Approximate values from a learned model for possibly hypothetical materials (not calculations).

cubic Ba₂CePtO₆ (barium cerium platinum oxide) (Fm-3m)
functional: ML-DFT-HSE06
electronic contribution to the dielectric constant: 5.30

monoclinic Li₄CrTlO₆ (lithium chromium thallium oxide) (C2)
functional: ML-DFT-r2SCAN
ε_elec from r2SCAN: 5.84